Estimates, from a fitted model

compound | ML-estimated band gap E_g [eV]
La0.8Al0.2Br3: 5.01
MnFeBi$_2$O$_6$ (P2$_1$/c, No. 14): 1.38
Ge$_{0.94}$Si$_{0.06}$O$_2$: 5.01
Al$_{0.25}$In$_{0.75}$N: 1.80
Al$_2$CoSe$_4$: 2.06
RbTl$_2$Ag$_5$P$_4$O$_{16}$: 2.60
In$_3$KTe$_5$: 1.44
Sn$_{0.84}$Ge$_{0.16}$Se: 0.87
La2ZnS4 (I-43d): 2.76
LiK2BP2: 2.41
Zn$_{0.13}$Hg$_{0.87}$Te: 0.14
Cs$_2$AgBiBr$_{2.41}$I$_{3.59}$: 2.07
ordered RbCsO$_3$: 2.31
SbTeF (P3m1): 1.20
Al$_{0.41}$In$_{0.59}$P: 2.28
MoS$_3$ (molybdenum trisulfide): 1.55
ZnGe0.74Li2Sn0.26Se4: 1.97
CsBiHf$_2$S$_6$: 1.53
Rb$_3$B$_3$H$_8$O$_{10}$ (Cmc2$_1$, No. 36): 6.35
Ba$_2$Al$_{10}$Nb$_4$FeO$_{28}$: 2.80
Ca$_{0.98}$In$_{0.02}$HBr: 4.66
Sr2SmInSe5: 2.28
Cu0.01Bi2Se1.8Te0.2S: 0.44
Ta2Bi12I2Br2O21: 2.53